Machine-learning estimates, not calculations

Compound & Theory & Remark & Ideal work of separation [J m-2] \\
\hline
BaO-terminated BaTiO$_{3}$(001) (cubic perovskite type) covered by Au(111) & surrogate r2SCAN+rVV10 & this method failed a lab check: a work of adhesion's change between two substrates & 0.76 \\
P6$_{3}$/mmc Co(10$\bar{1}$1) on Pn$\bar{3}$m SiC$_{2}$N$_{4}$(100) & surrogate r2SCAN+rVV10 & this method failed a lab check: work of separation & 1.05 \\
P6/mmm ScB$_{2}$(11$\bar{2}$0) on Pbca ZnAs(001) & surrogate r2SCAN+rVV10 & this method failed a lab check: work of separation & 2.39 \\
Pnma Ir2Si(001) on Pm-3m TiRe(110) & surrogate r2SCAN+rVV10 & - & 5.09 \\
P$\bar{3}$m1 Mg$_{3}$Sb$_{2}$(10$\bar{1}$1) on F$\bar{4}$3m CdTe(111)B & surrogate r2SCAN+rVV10 & - & 0.77 \\
P63/mmc Ti3AlC2(0001) on Pm-3m SrMg(111) & surrogate r2SCAN+rVV10 & - & 2.24 \\
Im$\bar{3}$m Li(100) on C2/m In$_{2}$Ge$_{2}$O$_{7}$(111) & surrogate r2SCAN+rVV10 & this method failed a lab check: work of separation & 2.82 \\
P2$_{1}$3 OsSi(100) on P3$_{2}$21 SiO$_{2}$(01$\bar{1}$1) & surrogate r2SCAN+rVV10 & - & 1.96 \\
I4/mcm W$_{5}$Si$_{3}$(100) on Pm$\bar{3}$m VTc(100) & surrogate r2SCAN+rVV10 & - & 3.97 \\
P42/mnm NiF2(100) on P42/mnm MgTa2O6(100) & surrogate r2SCAN+rVV10 & - & 2.34 \\
Pm$\bar{3}$m AuZn(100) on Pm$\bar{3}$m FeNi$_{3}$(110) & surrogate r2SCAN+rVV10 & - & 3.86 \\
Pca21 HfO2(110) on P4/mbm KAlF4(001) & surrogate r2SCAN+rVV10 & - & 0.63 \\